Values estimated by a neural network for known or invented materials (not first-principles results):

ZrGe/β-Ga2O3(-201) Schottky contact
functional: ML-DFT (r2SCAN)
interfacial energy: -2.64 J m⁻²

Zr2Si/O-terminated diamond(001) Schottky contact
functional: ML-DFT (r2SCAN)
interfacial energy: -4.75 J m⁻²

NbCrN/GaN(000-1) Schottky contact
functional: ML-DFT (r2SCAN)
interfacial energy: -0.06 J m⁻²

TiAl2/AlGaAs2(110) Schottky contact
functional: ML-DFT (r2SCAN)
interfacial energy: 1.04 J m⁻²

ZrH on Cd2SeTe(001)
functional: ML-DFT (r2SCAN)
interfacial energy: -0.54 J m⁻²

ZrVSi/Ga2AsP(001) Schottky contact
functional: ML-DFT (r2SCAN)
interfacial energy: -0.07 J m⁻²

Cu2Sb/α-Ga2O3(11-20) Schottky contact
functional: ML-DFT (r2SCAN)
interfacial energy: 1.36 J m⁻²

V3Sb on Ge(001)
functional: ML-DFT (r2SCAN)
interfacial energy: 0.98 J m⁻²

Ba/GaAs(001) Schottky contact
functional: ML-DFT (r2SCAN)
interfacial energy: -2.39 J m⁻²

V3Sb on SiGe(110)
functional: ML-DFT (r2SCAN)
interfacial energy: 0.82 J m⁻²

Pt/InAlAs2(001) Schottky contact
functional: ML-DFT (r2SCAN)
interfacial energy: -1.08 J m⁻²

V5Si3 on AlGaN2(0001)
functional: ML-DFT (r2SCAN)
interfacial energy: 2.12 J m⁻²

Y3Si5 on Ga2AsP(110)
functional: ML-DFT (r2SCAN)
interfacial energy: -0.06 J m⁻²

YAu on Si(001), with segregated F
functional: ML-DFT (r2SCAN)
interfacial energy: -0.72 J m⁻²

Ir2P/AlAs(001) Schottky contact
functional: ML-DFT (r2SCAN)
interfacial energy: 0.74 J m⁻²

Hf2Ga3/Si(110) Schottky contact
functional: ML-DFT (r2SCAN)
interfacial energy: 0.72 J m⁻²